Estimates for ideal, clean interfaces

Crystal; Theory; W_sep [J m⁻²]
rhombohedral Al2O3(0001)/ZnO2H2(010) stack; ML-predicted r2SCAN+rVV10; 1.93
TaON(11-1)/BaHBr(001) stack; ML-predicted r2SCAN+rVV10; 0.41